Machine-learning estimates, not calculations

Compound & Symmetry & Case & Theory & Remark & Result \\
\hline
theta-aluminum(III) oxide & - & ($\mathrm{Va_{O}}$–$\mathrm{Ge_{Al}}$) defect complex & surrogate HSE06 & shallow levels aren't counted & transition level below conduction band (-1/-3) 0.1 eV \\
wurtzite aluminium nitride & - & ($\mathrm{Zr_{Al}}$–$\mathrm{Se_{N}}$) defect complex & ML-predicted HSE06 & shallow levels aren't counted & transition level below conduction band (0/-1) 0.19 eV \\
cubic Sc2O3 & Ia-3 & Ga on Sc's site next to Ti on Sc's site & estimated HSE06 & shallow levels aren't counted & transition level below conduction band (+2/+1) 5.49 eV \\
β-gallium sesquioxide & - & ($\mathrm{H_{i}}$–$\mathrm{Ba_{Ga}}$) defect complex & surrogate HSE06 & shallow levels aren't counted & transition level below conduction band (+2/+1) 3.49 eV \\
4H-SiC & P63mc & F on C's site next to Sr on Si's site & ML-HSE06 & shallow levels aren't counted & transition level below conduction band (+1/0) 1.34 eV \\
C-type yttrium sesquioxide & - & ($\mathrm{C_{i}}$–$\mathrm{Be_{Y}}$) defect complex & ML-predicted HSE06 & shallow levels aren't counted & transition level below conduction band (+3/+1) 3.05 eV \\
wurtzite gallium mononitride & No. 186 & ($\mathrm{Y_{Ga}}$–$\mathrm{C_{N}}$) defect complex & ML-estimated HSE06 & shallow levels aren't counted & transition level below conduction band (+3/0) 2.89 eV \\
2H-MoS2 & P63/mmc & Ag on Mo's site next to P on S's site & ML-HSE06 & shallow levels aren't counted & transition level below conduction band (-1/-2) 0.61 eV \\
hafnium zirconate (HfZrO$_4$) & No. 7 & ($\mathrm{Ti_{Hf}}$–$\mathrm{B_{Hf}}$) defect complex, ordered arrangement of the alloy atoms & estimated HSE06 & shallow levels aren't counted & transition level below conduction band (0/-1) 4.48 eV \\
monoclinic HfO2 & P21/c & Al on Hf's site next to Li on Hf's site & surrogate HSE06 & shallow levels aren't counted & transition level below conduction band (-1/-2) 4.37 eV \\
sinoite (disilicon dinitride oxide) & - & ($\mathrm{O_{N}}$–$\mathrm{Ag_{Si}}$) defect complex & ML-estimated HSE06 & shallow levels aren't counted & transition level below conduction band (-1/-2) 4.16 eV \\
antiferrodistortive strontium titanium trioxide & - & ($\mathrm{Zn_{Sr}}$–$\mathrm{Si_{Ti}}$) defect complex & surrogate HSE06 & shallow levels aren't counted & transition level below conduction band (0/-2) 0.06 eV \\
α-quartz germanium(IV) oxide & No. 152 & ($\mathrm{O_{i}}$–$\mathrm{Be_{Ge}}$) defect complex & ML-HSE06 & shallow levels aren't counted & transition level below conduction band (+1/0) 4.05 eV \\
HfSiO4 & I41/amd & Zn on Si's site next to a vacancy of Hf & ML-estimated HSE06 & shallow levels aren't counted & transition level below conduction band (+1/0) 6.5 eV \\
C & Fd-3m & Re on C's site next to interstitial F & estimated HSE06 & shallow levels aren't counted & transition level below conduction band (+2/+1) 3.64 eV \\
zinc-blende gallium monoarsenide & - & ($\mathrm{Sr_{Ga}}$–$\mathrm{As_{Ga}}$) defect complex & surrogate HSE06 & shallow levels aren't counted & transition level below conduction band (+1/0) 0.53 eV \\
monoclinic ZrO2 & P21/c & Nb on Zr's site next to interstitial Mn & ML-predicted HSE06 & shallow levels aren't counted & transition level below conduction band (+1/0) 1.51 eV \\
cassiterite (tin(IV) oxide) & - & ($\mathrm{Co_{i}}$–$\mathrm{In_{Sn}}$) defect complex & ML-estimated HSE06 & shallow levels aren't counted & transition level below conduction band (+2/+1) 2 eV \\
zinc-blende gallium monophosphide & - & ($\mathrm{Va_{P}}$–$\mathrm{Be_{Ga}}$) defect complex & ML-estimated HSE06 & shallow levels aren't counted & transition level below conduction band (-1/-2) 0.51 eV \\
hexagonal boron nitride & - & ($\mathrm{C_{i}}$–$\mathrm{Ge_{B}}$) defect complex & surrogate HSE06 & shallow levels aren't counted & transition level below conduction band (+1/0) 3.16 eV \\
diamond-cubic germanium & No. 227 & ($\mathrm{Cl_{i}}$–$\mathrm{Ru_{Ge}}$) defect complex & ML-predicted HSE06 & shallow levels aren't counted & transition level below conduction band (+2/+1) 0.7 eV \\
zinc-blende SiGe & F-43m & I on Ge's site next to Sn on Ge's site, an ordered alloy & surrogate HSE06 & shallow levels aren't counted & transition level below conduction band (+2/+1) 0.57 eV \\
ZrSiO4 & I41/amd & Mo on Zr's site next to interstitial N & ML-predicted HSE06 & shallow levels aren't counted & transition level below conduction band (+3/+2) 4.93 eV \\
ceria (ceric oxide) & No. 225 & ($\mathrm{Be_{i}}$–$\mathrm{P_{Ce}}$) defect complex & estimated HSE06 & shallow levels aren't counted & transition level below conduction band (+1/-1) 0.54 eV \\
wurtzite zinc monoxide & - & ($\mathrm{Fe_{Zn}}$–$\mathrm{F_{O}}$) defect complex & ML-predicted HSE06 & shallow levels aren't counted & transition level below conduction band (+2/+1) 1.51 eV \\
alpha-quartz silicon(IV) oxide & No. 154 & ($\mathrm{Y_{Si}}$–$\mathrm{F_{O}}$) defect complex & estimated HSE06 & shallow levels aren't counted & transition level below conduction band (+2/+1) 7.69 eV \\
rhombohedral lanthanum aluminium oxide & - & ($\mathrm{Ga_{Al}}$–$\mathrm{C_{Al}}$) defect complex & ML-estimated HSE06 & shallow levels aren't counted & transition level below conduction band (+1/-1) 0.69 eV \\
indium gallium zinc oxide (InGaZnO$_4$) & No. 10 & ($\mathrm{Fe_{i}}$–$\mathrm{Sn_{In}}$) defect complex, ordered arrangement of the alloy atoms & surrogate HSE06 & shallow levels aren't counted & transition level below conduction band (+3/+2) 1.67 eV \\
periclase (magnesium monoxide) & - & ($\mathrm{Cu_{i}}$–$\mathrm{Al_{Mg}}$) defect complex & ML-HSE06 & shallow levels aren't counted & transition level below conduction band (+2/0) 1.26 eV \\